Machine-learning estimates, not calculations

The +1 state of diffusing Re interstitials in zinc-blende InP was studied in ML-estimated r2SCAN, where its migration barrier equals 1.11 eV.
Be on Ge's site next to Ga on Si's site in zinc-blende SiGe (F-43m) (an ordered alloy) was studied in surrogate HSE06, where its neutral binding energy equals -0.2 eV.
Within ML-estimated HSE06, a nearest-neighbor pair of Ta replacing a Zn atom and P substituting for O in InGaZnO4 (P2/m) (an ordered alloy) is found to have a reaction energy gain for P_O(+1) + Ta_Zn(+3) → P_O–Ta_Zn(+4) of -0.46 eV.
Within ML-HSE06, Re on Zn's site next to interstitial vanadium (V, which isn't a vacancy) in zinc-blende ZnS (F-43m) (remark: shallow levels aren't counted) is found to have a (4+/3+) CTL above the VBM of 0.12 eV.